1. Mg2Sn3Se6S2 (space group P6_3mc): ML-HSE06 predicted E_gap 0.92 eV
2. BaVS3 (space group P4/ncc): ML-HSE06 predicted E_gap 1.76 eV